Machine-learned estimates follow: all values approximate what the named method would give, and none is a calculation or measurement. Some random noise has been added.

Estimated r2SCAN | a film of Sn(100) on β-YF3-type YF3(001) with 1.1e15 atoms/cm² of Al at the interface (remark: not checked against measurements) | relaxed work of adhesion | 0.6 J/m2
In this work, the relaxed work of adhesion for the Fe(110)-on-bixbyite-type Sc2O3(110) interface carrying Cl impurities at 1.0e15 cm⁻² (remark: this method failed a lab check: a work of adhesion's change between two substrates) at the estimated r2SCAN+rVV10 level is 0.6 J/m2.
Entry for Pb(111)/NaCl(110) (rock salt structure) with 6.4 N atoms per square nanometre between film and substrate (remark: not checked against measurements): estimated r2SCAN work of separation (relaxed, with the impurity staying on whichever surface gives the lower energy) = 0.0 J/m².
We report the estimated r2SCAN+rVV10 relaxed film-substrate work of separation for an interface holding 1.1e15 F atoms per square centimetre between Pt(111) and SiO2(101) (α-cristobalite structure) (remark: this method failed a lab check: a work of adhesion's change between two substrates) as about 0.6 J/m2.
The value we adopt for the estimated r2SCAN relaxed separation energy per unit area of a film of CuZn(110) on GaN(10-10) (wurtzite structure) with Ti at a coverage of 0.19 ML at the interface (remark: not checked against measurements) is 2.0 J/m2.
When the interface between Pt(001) and Li-ended LiAlO2(101) (γ-LiAlO2 structure) containing 12.8 Cl atoms per square nanometre (remark: this method failed a lab check: a work of adhesion's change between two substrates) is treated with estimated r2SCAN+rVV10, the interfacial work of separation (both surfaces relaxed, impurity retained by the one that binds it more strongly) is about 0.9 J/m2.
Our estimated r2SCAN estimate of the relaxed film-substrate work of separation for an interface holding 6.7 atoms/nm² of C between Ti(0001) and CaF2(111) (fluorite structure) (remark: not checked against measurements) is 1.0 J/m2.
The interfacial work of separation for HfSiO4(101) (zircon structure) covered first with 10.3 B atoms per square nanometre and then with In(101) (remark: this method failed a lab check: a work of adhesion's change between two substrates), according to estimated r2SCAN+rVV10, is about 0.9 J/m².
For the interface between Ni(111) and TaN-ended TaN(11-21) (ε-TaN structure) containing 2.9e14 atoms/cm² of O (remark: this method has passed no lab check, and failed one on pairs that react), we find the estimated r2SCAN+rVV10 relaxed film-substrate work of separation to be 2.7 J/m².
The work of adhesion (energy per area to part the interface into relaxed surfaces, leaving the impurity where the energy is lower) that estimated r2SCAN assigns to an overlayer of Cu(001) on corundum-type Al2O3(11-20) with 2.8e14 Cl atoms per square centimetre at the buried interface (remark: not checked against measurements) is about 0.3 J/m².
